Compound  Space group  System  Method  Remark  Acceptor ionization energy (0/1−) [eV]
CsBaScCu2Te4  No. 2  Sb_Te  ML-DD-RSH-CAM  further charges may be stable  0.63
Ag2MgSiS4  No. 31  Va_S  ML-DD-RSH-CAM  further charges may be stable  2.88